melt-quenched amorphous Sr-Si-Ga-O (cation ratio Sr:Si:Ga = 53:39:8) / ML-r²SCAN+rVV10 (remark: a learned potential made the glass) / Young's modulus (Y) 63 GPa
melt-quenched amorphous Te-Nb-W-O (cation ratio Te:Nb:W = 58:30:12) / ML-r²SCAN+rVV10 (remark: a learned potential made the glass) / Young's modulus (Y) 53 GPa
amorphous Ag14Ga13Te63Se10 / ML-r²SCAN+rVV10 (remark: a learned potential made the glass) / Young's modulus (Y) 27.8 GPa
amorphous Hf49Si33Al18 oxide / ML-r²SCAN+rVV10 (remark: a learned potential made the glass) / Young's modulus (Y) 112 GPa
melt-quenched amorphous Si-Ta-Ti-Zr-O (cation ratio Si:Ta:Ti:Zr = 32:29:22:17) / ML-r²SCAN+rVV10 (remark: a learned potential made the glass) / Young's modulus (Y) 86 GPa
amorphous calcium-titanium-gallium (68 at.% Ca, 17 at.% Ti and 15 at.% Ga) / ML-r²SCAN (remark: a learned potential made the glass; the modulus is about 15% above a fully relaxed glass's) / Young's modulus (Y) 23.1 GPa
amorphous W63Ta28Ni9 / ML-r²SCAN (remark: a learned potential made the glass; the modulus is about 15% above a fully relaxed glass's) / Young's modulus (Y) 194 GPa
amorphous Ni52B33Mo15 / ML-r²SCAN (remark: a learned potential made the glass; the modulus is about 15% above a fully relaxed glass's) / Young's modulus (Y) 183 GPa